- glassy GeAsSe (atomic ratio Ge:As:Se = 44:8:48): ML-r²SCAN+rVV10 (remark: a learned potential made the glass) density ρ 4.70 g cm⁻³
- glassy Al46.9O18.6N34.5: ML-r²SCAN+rVV10 (remark: a learned potential made the glass) density ρ 3.09 g cm⁻³
- melt-quenched amorphous WNiC (atomic ratio W:Ni:C = 76:12:12): ML-r2SCAN meta-GGA (remark: a learned potential made the glass) density ρ 16.54 g cm⁻³
- melt-quenched amorphous FeScPdB (atomic ratio Fe:Sc:Pd:B = 72:12:4:12): ML-r2SCAN meta-GGA (remark: a learned potential made the glass) density ρ 6.76 g cm⁻³
- amorphous Sc42Ta30Hf28 oxide: ML-r²SCAN+rVV10 (remark: a learned potential made the glass) density ρ 7.01 g cm⁻³
- glassy InTeSe (atomic ratio In:Te:Se = 12:9:79): ML-r²SCAN+rVV10 (remark: a learned potential made the glass) density ρ 4.80 g cm⁻³
- glassy Al15.4Zn11.7Sn9.3In4O59.5: ML-r²SCAN+rVV10 (remark: a learned potential made the glass) density ρ 5.17 g cm⁻³
- glassy Si22.7Ta7.8B1.9O67.6: ML-r²SCAN+rVV10 (remark: a learned potential made the glass) density ρ 3.53 g cm⁻³
- amorphous Ni74Si26: ML-r2SCAN meta-GGA (remark: a learned potential made the glass) density ρ 7.80 g cm⁻³
- amorphous La61Al32Zr7 oxynitride with 37% N: ML-r²SCAN+rVV10 (remark: a learned potential made the glass) density ρ 5.47 g cm⁻³
- glassy WAsSe (atomic ratio W:As:Se = 34:11:55): ML-r²SCAN+rVV10 (remark: a learned potential made the glass) density ρ 7.85 g cm⁻³
- amorphous Hf45Al29Te26 oxide: ML-r²SCAN+rVV10 (remark: a learned potential made the glass) density ρ 6.73 g cm⁻³
- amorphous In8Ga8Se61Si23: ML-r²SCAN+rVV10 (remark: a learned potential made the glass) density ρ 3.92 g cm⁻³
- glassy GeTeSe (atomic ratio Ge:Te:Se = 37:15:48): ML-r²SCAN+rVV10 (remark: a learned potential made the glass) density ρ 4.61 g cm⁻³
- amorphous Sb42Zn33In25 oxide: ML-r²SCAN+rVV10 (remark: a learned potential made the glass) density ρ 6.25 g cm⁻³
- melt-quenched amorphous WLa (atomic ratio W:La = 79:21): ML-r2SCAN meta-GGA (remark: a learned potential made the glass) density ρ 13.80 g cm⁻³
- glassy SbTeS (atomic ratio Sb:Te:S = 23:72:5): ML-r²SCAN+rVV10 (remark: a learned potential made the glass) density ρ 5.75 g cm⁻³
- glassy (Ta2O5)0.739(HfO2)0.139(ZrO2)0.122: ML-r²SCAN+rVV10 (remark: a learned potential made the glass) density ρ 7.55 g cm⁻³
- amorphous Sb39S61: ML-r²SCAN+rVV10 (remark: a learned potential made the glass) density ρ 4.01 g cm⁻³
- glassy Hf21.8La15.2O56.1N6.9: ML-r²SCAN+rVV10 (remark: a learned potential made the glass) density ρ 8.06 g cm⁻³
- melt-quenched amorphous ZrYAlBa (atomic ratio Zr:Y:Al:Ba = 60:21:12:7): ML-r2SCAN meta-GGA (remark: a learned potential made the glass) density ρ 5.42 g cm⁻³
- amorphous As16Ge16Se46Te22: ML-r²SCAN+rVV10 (remark: a learned potential made the glass) density ρ 4.62 g cm⁻³
- glassy GeAsSe (atomic ratio Ge:As:Se = 4:26:70): ML-r²SCAN+rVV10 (remark: a learned potential made the glass) density ρ 4.33 g cm⁻³
- glassy Zr28.5Al3.7Si1.7O66: ML-r²SCAN+rVV10 (remark: a learned potential made the glass) density ρ 5.16 g cm⁻³
- amorphous Zn65Si35 oxide: ML-r²SCAN+rVV10 (remark: a learned potential made the glass) density ρ 4.17 g cm⁻³
- amorphous Zr40Ni34Pd13Mg13: ML-r2SCAN meta-GGA (remark: a learned potential made the glass) density ρ 7.18 g cm⁻³
- melt-quenched amorphous ZrInNiW (atomic ratio Zr:In:Ni:W = 48:24:14:14): ML-r2SCAN meta-GGA (remark: a learned potential made the glass) density ρ 8.59 g cm⁻³
- glassy Al15.8Si15Zn7.7O61.5: ML-r²SCAN+rVV10 (remark: a learned potential made the glass) density ρ 3.09 g cm⁻³
- amorphous Si49B30Mg21 oxynitride with 50% N: ML-r²SCAN+rVV10 (remark: a learned potential made the glass) density ρ 2.60 g cm⁻³
- glassy Hf32.9Si1O62.8N3.3: ML-r²SCAN+rVV10 (remark: a learned potential made the glass) density ρ 9.40 g cm⁻³
- amorphous Hf70Sc16Si14 oxide: ML-r²SCAN+rVV10 (remark: a learned potential made the glass) density ρ 7.72 g cm⁻³
- glassy Al31.7Ca10.7Si4.2O26.7N26.7: ML-r²SCAN+rVV10 (remark: a learned potential made the glass) density ρ 3.00 g cm⁻³